TaRuPdPt intermetallic (space group Pmmm, orthorhombic); ML-r²SCAN; vt: 2.91 km s⁻¹
Sr3Mg2Cu4 intermetallic (space group C2/m, monoclinic); ML-r²SCAN; vt: 1.86 km s⁻¹
BiLuSeS2 (space group P21/m); ML-r2SCAN+rVV10; vt: 1.78 km s⁻¹
Fe4LaLi3MgO10 (space group R3, rhombohedral); ML-r2SCAN+U; vt: 3.98 km s⁻¹
lithium thallium tantalum sulfide (Li2TlTaS4) (space group F-43m, cubic); ML-r²SCAN; vt: 1.35 km s⁻¹
Ba3Th2Sn6Pd4 intermetallic (space group I4/mcm, tetragonal); ML-r²SCAN; vt: 1.84 km s⁻¹
palladium scandium selenide (Pd5ScSe) (space group P4/mmm, tetragonal); ML-r²SCAN; vt: 2.14 km s⁻¹
scandium yttrium sulfide (ScYS2) (space group R-3m, rhombohedral); ML-r²SCAN; vt: 3.50 km s⁻¹
Ta4WIr5 intermetallic (space group P4/mmm, tetragonal); ML-r²SCAN; vt: 2.56 km s⁻¹
HfNiRu2 intermetallic (space group P4/mmm, tetragonal); ML-r²SCAN; vt: 2.81 km s⁻¹
Ba5OSe4 (space group I-4m2); ML-r²SCAN; vt: 2.04 km s⁻¹
Mg2Rh3VTi8 intermetallic (space group C2/m, monoclinic); ML-r²SCAN; vt: 3.05 km s⁻¹